Rough figures, taken from calculations and perturbed at random

wurtzite GaN (space group P63mc), tin in place of one gallium atom beside magnesium on the gallium site
functional: approximate HSE06
charge-neutral pair binding energy: 3.44 eV

polar orthorhombic HfO2, nearest-neighbor pair of a C_O substitution and C replacing an O atom
functional: approximate HSE06
remark: C_O–C_O(+4) may not be converged; a level of C_O–C_O may be missing
charge-conserving binding energy for C_O(+2) + C_O(+2) → C_O–C_O(+4): 5.17 eV

HfZrO4 (space group Pc), Y on the Hf sublattice with La at a site normally held by Zr as its nearest neighbour, an ordered alloy
functional: approximate HSE06
pair binding energy for a Fermi level at the conduction band's bottom: -0.09 eV

2H-WS2 (space group P63/mmc), Cl at a S site paired with a Mo_W substitution
functional: approximate HSE06
Fermi-level-dependent binding energy at the valence band's top: -0.01 eV

rhombohedral LaAlO3, Ca_La-Sr_La pair
functional: approximate HSE06
binding energy (positive if they attract) (Ca_La(0) + Sr_La(0) → Ca_La–Sr_La(0)): -0.3 eV

zinc-blende InP, first-neighbour pair formed by P occupying one In site and N occupying one P site
functional: approximate HSE06
neutral complex dissociation energy: 0.95 eV

2H-AlN, substitutional Hf on the Al site with Hf substituting for Al as its nearest neighbour
functional: approximate HSE06
binding energy (positive if they attract) (Hf_Al(0) + Hf_Al(0) → Hf_Al–Hf_Al(0)): 1.14 eV

alpha-quartz SiO2 (space group P3221), F on O's site next to a vacancy of Si
functional: approximate HSE06
remark: the host may rearrange around v_Si(-2)
binding energy (positive if they attract) (F_O(+1) + v_Si(-2) → F_O–v_Si(-1)): 5.46 eV